Machine-learning estimates, not calculations

ML-predicted r²SCAN+rVV10 predicts that NbAs(103)/Cu(100) has an ideal work of separation of 2.36 J m-2.
ML-predicted r²SCAN+rVV10 predicts that CuMnAs(100)/PdCu₃(100) has an ideal work of separation of 2.79 J m-2.
ML-predicted r²SCAN+rVV10 gives Pt₂Si₃(0001)/TiIr₃(110) an ideal work of separation of 5.05 J m-2.
ML-predicted r²SCAN+rVV10 predicts that InSe(0001) [P6₃/mmc]/Bi₂O₂S(021) has an ideal work of separation of 0.26 J m-2.
ML-predicted r²SCAN+rVV10 gives NdGa₂(0001)/YB₁₂(100) an ideal work of separation of 3.11 J m-2.
ML-predicted r²SCAN+rVV10 predicts that Au(100)/BaF₂(111) (remark: this method failed a lab check: work of separation) has an ideal work of separation of 0.48 J m-2.
ML-predicted r²SCAN+rVV10 gives BeO₂H₂(001)/BeO(112̄0) an ideal work of separation of 1.44 J m-2.
ML-predicted r²SCAN+rVV10 gives Zr₉S₂(001)/Nb(110) an ideal work of separation of 3.74 J m-2.
ML-predicted r²SCAN+rVV10 predicts that P4/mbm Nb3B2(110) on Cc Cu2GeS3(010) (remark: this method failed a lab check: work of separation) has an ideal work of separation of 3.63 J m-2.
ML-predicted r²SCAN+rVV10 predicts that ErSb(100)/NbP(001) has an ideal work of separation of 2.55 J m-2.
ML-predicted r²SCAN+rVV10 predicts that Ca₂SnO₄(010)/SnNb₂O₆(100) has an ideal work of separation of 1.28 J m-2.
ML-predicted r²SCAN+rVV10 gives TiSi(210)/Ta₃Al₂C(100) an ideal work of separation of 3.4 J m-2.
ML-predicted r²SCAN+rVV10 predicts that P4/mmm MnPt(101) on Pnnm PtGe2(010) has an ideal work of separation of 2.55 J m-2.
ML-predicted r²SCAN+rVV10 gives Cd(0001) on B-ended YB2(0001) (aluminium diboride structure) (remark: this method has passed no lab check, and failed one on pairs that react) an ideal work of separation of 2.15 J m-2.
ML-predicted r²SCAN+rVV10 gives VNi₃(001)/Mo₅Ge₃(100) an ideal work of separation of 3.51 J m-2.
ML-predicted r²SCAN+rVV10 predicts that Pb(100)/Th₂N₂Te(101) (remark: this method failed a lab check: work of separation) has an ideal work of separation of 0.7 J m-2.
ML-predicted r²SCAN+rVV10 gives K₂Te(110)/YScO₃(001) an ideal work of separation of 0.88 J m-2.
ML-predicted r²SCAN+rVV10 predicts that ThTe(110)/LaPt₂(110) has an ideal work of separation of 2.78 J m-2.
ML-predicted r²SCAN+rVV10 gives CdGeAs₂(100)/ZnTe(110) an ideal work of separation of 0.38 J m-2.
ML-predicted r²SCAN+rVV10 gives Pm-3m BaSnO3(100) on Im-3 IrAs3(110) an ideal work of separation of 1.28 J m-2.
ML-predicted r²SCAN+rVV10 predicts that Nb₃Au(100)/LuMg(100) has an ideal work of separation of 3.45 J m-2.
ML-predicted r²SCAN+rVV10 predicts that Ni₂Ge(001)/SrO(100) (remark: this method failed a lab check: work of separation) has an ideal work of separation of 1.31 J m-2.
ML-predicted r²SCAN+rVV10 gives Pm-3m YPd3(111) on Fm-3m VH2(111) an ideal work of separation of 2.63 J m-2.
ML-predicted r²SCAN+rVV10 predicts that Sb₂Te(0001)/Pd₂Si(0001) has an ideal work of separation of 1.26 J m-2.